- In4Sc3Ca [R-3m]: ML-r2SCAN enthalpy of formation -0.5 eV per atom
- RhZn/HfO2: ML-r2SCAN (remark: a learned potential made the glass) W_sep (unrelaxed) 1.3 J m-2
- amorphous Co–Fe–P (50 at.% Co, 30 at.% Fe and 20 at.% P): ML-r2SCAN (remark: a learned potential made the glass; the modulus is about 15% above a fully relaxed glass's) E-modulus 161 GPa
- amorphous SiAlOxNy (Si:Al = 66:34, O:N = 65:35): ML-HSE06 (remark: a learned potential made the glass) estimated E_g including tail states 4.6 eV
- BaGe(PO4)2 [C2/m]: ML-HSE06 (remark: without LO-TO splitting) highest-frequency Γ mode without LO–TO splitting 1217 cm^-1
- orthorhombic PdP2O6(210)/tetragonal InGaAs2(001) [zincblende (100)] heterostructure, coincidence cell 2: ML-r2SCAN+rVV10 with HSE06 band edges valence band discontinuity ΔE_v (positive if higher in PdP2O6) -1.7 eV
- Ca3SiO4Br2 [P-1]: ML-r2SCAN static relative permittivity 10
- InAs1−xSbx (x = 0.0625)/InxAl1−xAs (x = 0.4375) heterojunction on a (110) GaSb substrate: ML-HSE06 + SOC (remark: this method failed a lab check) conduction band discontinuity ΔE_c (positive if higher in In0.4375Al0.5625As) 0.5 eV
- Ti2Sr5N6 [P-1], interchange of one Sr atom and one Ti atom, charge: 0: ML-r2SCAN close anti-site pair energy 3.0 eV
- ZnO(0001) with a ZrIr3 overlayer: ML-r2SCAN with HSE06 band edges (remark: this method failed a lab check) n-SBH -0.7 eV
- MnZnGeO5 [P-1]: ML-r2SCAN+U effective hole mass 4 m₀
- Y4FeAs [P-1]: ML-r2SCAN enthalpy of formation -0.5 eV per atom
- hexagonal NbAu2(10-10) contact to rhombohedral NaScO2(0001): ML-r2SCAN+rVV10 with HSE06 band edges (remark: this method failed a lab check) n-SBH 1.9 eV
- CoCO3 [R-3c], (10-10) surface, from the bulk band edges: ML-r2SCAN+U valence band maximum below the vacuum level 7.1 eV
- (100) IrTaSi surface [F-43m]: ML-r2SCAN surface formation energy 2.9 J m-2
- Co2FeTc [Cmcm]: ML-r2SCAN unscreened plasma frequency ω_p from the r²SCAN functional 3.0 eV
- Mo3Bi on amorphous HfO2: ML-r2SCAN (remark: a learned potential made the glass) W_sep (unrelaxed) 0.5 J m-2
- In5Pt2Ba4 [P2/m]: ML-r2SCAN ω_p 3.3 eV
- LiAg3S2 [P1]: ML-r2SCAN enthalpy of formation -0.4 eV per atom
- single-layer h-BN on a Ru(11-20) electrode: ML-r2SCAN+rVV10 W_ad (unrelaxed) 1.2 J m-2
- B14H15N3O3 [P-1]: ML-r2SCAN+rVV10 electron effective mass m* 7 m₀
- ThZr2O6 [P-31m]: ML-r2SCAN electronic contribution to the dielectric constant from r2SCAN 4.4
- amorphous SiScTiOxNy (Si:Sc:Ti = 63:27:10, O:N = 76:24): ML-HSE06 (remark: a learned potential made the glass) estimated E_g including tail states 3.6 eV
- ZnMnO5As [Pnma]: ML-r2SCAN+rVV10 bulk modulus B_0 108 GPa